Estimated by a model fitted to DFT

formula & space group & case & method & result \\
\hline
β-Si3N4 & - & Zr substituting for Si beside La at a Si site & estimated HSE06 & equilibrium binding energy at mid-gap 0.2 eV \\
polar orthorhombic HfO2 & - & C on the O site beside Be in place of one Hf atom & ML-estimated HSE06 & binding energy (positive if they attract) (Be_Hf(-2) + C_O(-2) → Be_Hf–C_O(-4)) -0.68 eV \\
θ-Al2O3 & C2/m & interstitial Cr beside substitutional Si on the Al sublattice & estimated HSE06 & binding energy (positive if they attract) (Si_Al(+1) + Cr_i(0) → Si_Al–Cr_i(+1)) 0.48 eV \\
alpha-quartz SiO2 & - & interstitial Li next to interstitial O & estimated HSE06 & fixed-charge binding energy (q = -1) 3.05 eV \\
4H-SiC & - & Al-on-Si substitution adjacent to N occupying one Si site & ML-predicted HSE06 & pair binding energy at total charge -2 -0.11 eV \\
diamond-cubic Ge & Fd-3m & C on Ge's site next to Sb on Ge's site & ML-predicted HSE06 & reaction energy gain for C_Ge(0) + Sb_Ge(+1) + e⁻ → C_Ge–Sb_Ge(0) 0.06 eV \\